{"formula": "Zr3TlC2S2", "sg": "C2", "xc": "ML-DFT-r2SCAN", "modulus of rigidity [GPa]": 61}
{"formula": "Sc8Ni2Rh intermetallic", "sg": "C2/m", "xc": "ML-DFT-r2SCAN", "modulus of rigidity [GPa]": 31}
{"formula": "ZrNiGe", "sg": "Pnma", "xc": "ML-DFT-PBEsol", "modulus of rigidity [GPa]": 92}
{"formula": "Sr2Pd6TlSb2Si2As2", "sg": "I4/mmm", "xc": "ML-DFT-r2SCAN", "modulus of rigidity [GPa]": 29}
{"formula": "NiIr2Co intermetallic", "sg": "I4/mmm", "xc": "ML-DFT-r2SCAN", "modulus of rigidity [GPa]": 143}
{"formula": "Ca2Pt7AlP3 (calcium platinum aluminum phosphide)", "sg": "I-4m2", "xc": "ML-DFT-r2SCAN", "modulus of rigidity [GPa]": 56}
{"formula": "Rb2ZnTiS4 (rubidium zinc titanium sulfide)", "sg": "C2/c", "xc": "ML-DFT-r2SCAN", "modulus of rigidity [GPa]": 10}
{"formula": "Y2Ag3 intermetallic", "sg": "I4/mmm", "xc": "ML-DFT-r2SCAN", "modulus of rigidity [GPa]": 27}
{"formula": "Li3Ag15SbBr17", "sg": "P31m", "xc": "ML-DFT-r2SCAN", "modulus of rigidity [GPa]": 5}
{"formula": "Th2Cr2Ag3Sb3 (thorium chromium silver antimonide)", "sg": "P63mc", "xc": "ML-r2SCAN+rVV10", "modulus of rigidity [GPa]": 37}
{"formula": "BaSrLa9Au10", "sg": "Immm", "xc": "ML-DFT-r2SCAN", "modulus of rigidity [GPa]": 18}
{"formula": "NiCO3", "sg": "R-3c", "xc": "ML-r2SCAN+U", "modulus of rigidity [GPa]": 76}
{"formula": "C6H8BrNO", "sg": "P21/c", "xc": "ML-r2SCAN+U", "modulus of rigidity [GPa]": 5}
{"formula": "CsBa3Si4", "sg": "Pmmn", "xc": "ML-r2SCAN+rVV10", "modulus of rigidity [GPa]": 16}
{"formula": "Mg2ZnS3 (magnesium zinc sulfide)", "sg": "Cmc21", "xc": "ML-DFT-r2SCAN", "modulus of rigidity [GPa]": 24}
{"formula": "Al2TiO5 (aluminum titanate)", "sg": "Cmcm", "xc": "ML-r2SCAN+U", "modulus of rigidity [GPa]": 104}
{"formula": "MgIn14TcO24 (magnesium indium technetium oxide)", "sg": "P-1", "xc": "ML-DFT-r2SCAN", "modulus of rigidity [GPa]": 66}
{"formula": "Al8BiSb3As4", "sg": "P-4m2", "xc": "ML-DFT-r2SCAN", "modulus of rigidity [GPa]": 35}
{"formula": "Bi2Mg6O9 (bismuth magnesium oxide)", "sg": "P-3", "xc": "ML-DFT-r2SCAN", "modulus of rigidity [GPa]": 40}
{"formula": "CaHfCrCoCuAs3", "sg": "P3", "xc": "ML-DFT-r2SCAN", "modulus of rigidity [GPa]": 52}
{"formula": "Ta4Ni2Pt3 intermetallic", "sg": "Cmmm", "xc": "ML-DFT-r2SCAN", "modulus of rigidity [GPa]": 92}
{"formula": "Sr4Ca4Sn", "sg": "I4/mmm", "xc": "ML-DFT-r2SCAN", "modulus of rigidity [GPa]": 10}
{"formula": "Ti9Zn4W6N17 (titanium zinc tungsten nitride)", "sg": "P21/m", "xc": "ML-DFT-r2SCAN", "modulus of rigidity [GPa]": 162}
{"formula": "CuSnO3 (copper stannate)", "sg": "Pbca", "xc": "ML-r2SCAN+U", "modulus of rigidity [GPa]": 74}